Estimates, from a fitted model

Columns: ML-estimated bulk modulus [GPa]; ML-estimated modulus of elasticity [GPa]; ML-estimated enthalpy of formation [eV/atom]; ML-estimated melting point [K]; ML-estimated thermal conductivity [W/(m K)]
Cd9In6MnH8O17, 64 64 -1.21 938 1.97
Ni(BH$_{4}$)$_{2}$, 19.3 27 -0.02 416 4.43
Mn$_{0.63}$Ga$_{0.37}$HO$_{2}$, 120 160 -1.72 1163 2.83
Zn$_{3}$Mo$_{2}$Pb$_{3}$O$_{12}$, 49.7 61 -1.73 1194 1.28
GdSi$_{12}$Ru$_{4}$, 174 240 -0.49 1726 6.1
Tb$_{0.1}$Y$_{0.9}$B$_{2}$C$_{2}$ (P4/mbm, No. 127), 119 240 -0.51 2509 42.1
Mg0.74Fe0.26O, 159 250 -2.69 2258 10.1
Se$_{0.94}$O$_{0.06}$, 14.2 23 -0.01 438 0.98
ordered Cs$_{1.5}$Na$_{0.5}$CrO$_{4}$, 28.1 35 -2.10 1105 1.28
AgO3, 31.6 46 0.13 558 5.4
Tm2Os2O7, 197 220 -2.45 2032 3.39
Ti$_{2}$As$_{3}$Pd$_{2}$F$_{27}$, 16.2 26 -2.43 473 1.46
V$_{2}$Fe$_{2}$O$_{7}$, 141 150 -2.10 1630 4.74
SiRu$_{2}$P$_{2}$, 194 260 -0.60 1674 12.8
Zr$_{3}$Br$_{4}$ (P6$_{3}$/m, No. 176), 36.8 51 -1.42 1198 1.26
Sr$_{5}$NbAl$_{2}$In$_{2}$ClO$_{13}$, 114 130 -2.99 1897 1.72
K2ZnF3, 37.7 49 -2.64 906 1.62
HfTe, 107 160 -0.80 2238 4.99
CrFeSeIBr2, 19.6 30 -0.69 859 1.11
Mn$_{0.98}$Ge$_{0.02}$O$_{2}$, 197 240 -1.83 1737 16.7
Cs4FeCl7, 15.8 18 -1.94 756 0.80
Zn$_{2}$ScTaO$_{6}$, 176 210 -2.82 1933 3.51
Cu6Ge5, 107 120 -0.02 810 37.3
Ca$_{2}$Sb$_{3}$ (C2/m, No. 12), 40.9 61 -0.82 1279 5.6